# Values estimated by a neural network for possibly hypothetical materials (not calculations)

1. monoclinic GaCo₅ (C2/m): ML-r2SCAN log moment slope with log volume 0.6